Estimated by a model fitted to DFT

| Crystal | Symmetry | System | Theory | Remark | Result |
|---|---|---|---|---|---|
| β-Si3N4 | - | Y substituting for Si directly beside a single K atom replacing Si | ML-predicted HSE06 | - | binding energy (positive if they attract) (K_Si(-2) + Y_Si(-1) → K_Si–Y_Si(-3)) -0.18 eV |
| α-GaN | - | single F atom replacing N directly beside the Cu_Ga substitutional defect | ML-estimated HSE06 | - | binding energy of the 0 complex 2.79 eV |
| low quartz (SiO2) | - | F on the O sublattice and S at a site normally held by O side by side | ML-predicted HSE06 | - | binding energy for all-neutral constituents 0.53 eV |
| bixbyite In2O3 | Ia-3 | Be on the In sublattice with Be occupying one In site as its nearest neighbour | surrogate HSE06 | shallow levels aren't counted | +2/+1 level, VBM-referenced 0.74 eV |
| β-Ga2O3 | - | Cd on Ga's site next to a vacancy of Ga | surrogate HSE06 | - | equilibrium binding energy at the conduction band's bottom -0.83 eV |
| In0.5Ga0.5As, with In and Ga in alternate (001) planes (the real alloy is mostly random) | - | nearest-neighbor pair of Re substituting for Ga and a Be_In substitution | ML-HSE06 | - | binding energy for E_F pinned at the conduction band's bottom 0.11 eV |
| zinc-blende GaSb | F-43m | Ga on Sb's site next to interstitial Li | ML-predicted HSE06 | shallow levels aren't counted | 0/-1 level, VBM-referenced 0.02 eV |
| monoclinic HfO2 | P21/c | As-on-O substitution directly beside La substituting for Hf | surrogate HSE06 | shallow levels aren't counted | +4/+2 ionization level above the VBM 1.9 eV |